Surrogate-model predictions for known or invented materials (not first-principles results).

According to ML-r2SCAN, orthorhombic Al3BN4 (space group Cmm2, orthorhombic) has a hole effective mass mh* of 1.43 m_0. At the ML-r2SCAN level, the (01-12) surface of Li2TaPO6 (space group R3) shows an E_surf of 0.79 J/m^2. At the ML-r²SCAN+U level, Co(PF6)2 (space group I213) shows an effective mass of electrons of 48 m_0. At the ML-r²SCAN+rVV10 level, a (010)-oriented surface of triclinic Ni24Ge7S6 (space group P1, triclinic) shows a vacuum work function of 5.01 eV. According to ML-r2SCAN, a (11-2)-oriented surface of monoclinic LiCoNi4 (space group C2/m, monoclinic) has a vacuum work function of 4.36 eV. According to ML-r²SCAN+rVV10, glassy In2O3–Al2O3–TeO2 (41.9 mol% In2O3, 19.4 mol% Al2O3, 38.7 mol% TeO2) (remark: a learned potential made the glass) has a ρ of 5.77 g cm⁻³. At the ML-r²SCAN+rVV10 level, BiMg2S3F (space group R-3) shows a formation enthalpy of -1.64 eV per atom. According to ML-r²SCAN+rVV10, VTc (110) grown on Mg3NF3 (100) (remark: this method failed a lab check) has a work of interfacial separation of 1.40 J/m^2. At the ML-r²SCAN with HSE06 band edges level, substitutional iron on the zinc site (FeZn) in trigonal Sr2Zn2O2SeS (space group P3m1, trigonal) (remark: further charges may be stable) shows an acceptor ionization energy (-/0) of 3.15 eV. According to ML-r2SCAN, a neutral vacancy on the strontium sublattice (VSr) in monoclinic SrRhBi2 (space group Cm, monoclinic) (μ_Sr at the Sr-rich limit) has a formation energy of 2.81 eV. According to ML-r2SCAN, monoclinic EuRuSi2 (space group P21/m, monoclinic) has an estimated electronic band gap of 0.00 eV. According to ML-r²SCAN+rVV10, glassy WO3-SiO2-TiO2 (molar ratio 80:16:4) (remark: a learned potential made the glass) has an E-modulus of 40.2 GPa. According to ML-HSE06 + spin-orbit coupling, the interface of Mg0.6875Cd0.3125S with Ge0.9375Si0.0625 grown on InP(110) (remark: this method failed a lab check) has a CBO (Si0.0625Ge0.9375 − Cd0.3125Mg0.6875S) of -0.53 eV. At the ML-r2SCAN level, trigonal Ba3Yb2Ru3I18Cl4 (space group P-31m, trigonal) shows a formation enthalpy of -1.22 eV per atom. According to ML-r²SCAN with HSE06 band edges, substitutional iron on the copper site (FeCu) in monoclinic AlInCu2HgO5 (space group C2/m, monoclinic) (growth conditions giving the lowest defect formation energy) (remark: further charges may be stable) has a midgap formation energy of 2.14 eV. According to ML-HSE06 + spin-orbit coupling, the interface of In0.9375Al0.0625As0.875Sb0.125 with InP grown on GaSb(001) (remark: this method failed a lab check) has a CBO (InP − In0.9375Al0.0625As0.875Sb0.125) of 0.38 eV. According to ML-HSE06, Ba16O15S (space group Cc) has an estimated electronic band gap of 3.60 eV. At the ML-r²SCAN+rVV10 level, rhombohedral KVBr3 (space group R3c, rhombohedral) shows a formation enthalpy of -1.54 eV per atom. At the ML-r2SCAN level, a (11-20)-oriented surface of rhombohedral Sr3Ir2O9 (space group R-3, rhombohedral) shows an ionization potential of 4.58 eV. At the ML-r²SCAN+rVV10 level, monolayer WSSe (S side down) on a Rh (110) electrode shows an unrelaxed W_sep of 1.63 J/m^2. At the ML-r2SCAN level, BaAgSF (space group I-4) shows an ε(0) of 14.4. According to ML-HSE06, a (013)-oriented surface of orthorhombic Ag47RhS24 (space group Amm2, orthorhombic) (from the bulk band edges) has an ionization potential of 5.82 eV. According to ML-r²SCAN+rVV10 with HSE06 band edges, a vacancy on the magnesium sublattice (VMg) in monoclinic Li2MgSiTe2Se2 (space group C2, monoclinic) (growth conditions giving the lowest defect formation energy) (remark: further charges may be stable) has a midgap formation energy of 1.12 eV. According to ML-r²SCAN+rVV10 with HSE06 band edges, CoSi2 (111) on a Sr2Ta2O7 (010) substrate (remark: this method failed a lab check) has an electron barrier height of 0.12 eV. At the ML-BEEF-vdW, on RPBE's structures level, a (10-10)-oriented surface of hexagonal VLaZn (space group P63/mmc, hexagonal) shows an E_ads(N) from BEEF-vdW of -2.10 eV. At the ML-r²SCAN+U level, CrNp2F8 (space group P-1) shows a formation enthalpy of -3.73 eV per atom. According to ML-r²SCAN with HSE06 band edges, Ti4P3/Ge (100) (remark: this method failed a lab check) has an electron barrier height of 0.56 eV. According to ML-r²SCAN+rVV10 with HSE06 band edges, TaN (10-10) (P-6m2) on a Nd2O2Se (01-11) substrate (remark: this method failed a lab check; 4f levels left out) has an electron barrier height of 2.06 eV. According to ML-r2SCAN, a crystalline TlWN2 electrode on a-HfSiO4 (remark: a learned potential made the glass; this method failed a lab check) has a Φm,eff of 4.36 eV. At the ML-r²SCAN+rVV10 with HSE06 band edges level, the AlInP2 (001) [zincblende (100)]/Ge (110) interface shows a VBO (AlInP2 − Ge) of -1.25 eV. According to ML-r²SCAN with hybrid band edges, the SiGe3/a-Ta0.7Si0.3O2.35 interface (remark: a learned potential made the glass; this method failed a lab check) has a conduction band discontinuity (Ta0.7Si0.3O2.35 minus SiGe3) of 1.41 eV. At the ML-r²SCAN+rVV10 level, monoclinic CsCrP2Se6 (space group C2, monoclinic) shows an effective mass of electrons of 3.0 m_0.